Estimates for ideal, clean interfaces

Task: estimate the surrogate r2SCAN+rVV10 result for Pd$_3$S(001) on BaPd(010).
Answer: work of separation 2.3 J/m²

Task: estimate the surrogate r2SCAN+rVV10 result for ScPt(111) on La$_4$Ti$_3$O$_{12}$(0001) (remark: this method failed a lab check: work of separation).
Answer: work of separation 1.9 J/m²

Task: estimate the surrogate r2SCAN+rVV10 result for TbHg(111) on DyH$_2$(110).
Answer: work of separation 1.6 J/m²

Q: What does surrogate r2SCAN+rVV10 give for Ti$_2$AlC(0001) on SrH$_2$(011) (remark: this method failed a lab check: work of separation)?
A: The work of separation is 2 J/m².

Q: What does surrogate r2SCAN+rVV10 give for the Ti(0001)/Mo$_2$N(101) (anti-anatase structure) interface (remark: this method has passed no lab check, and failed one on pairs that react)?
A: The work of separation is 5.6 J/m².

Q: What does surrogate r2SCAN+rVV10 give for ZrTe$_2$(0001) on KErTe$_2$(0001) (remark: this method failed a lab check: work of separation)?
A: The work of separation is 0.3 J/m².

Q: What does surrogate r2SCAN+rVV10 give for Cu$_2$GeTe$_3$(010) on Dy$_2$O$_2$Te(103) (remark: this method failed a lab check: work of separation)?
A: The work of separation is 0.4 J/m².

Q: What does surrogate r2SCAN+rVV10 give for F-43m ZnTe(110) on I4/mmm KrF2(101)?
A: The work of separation is 1.3 J/m².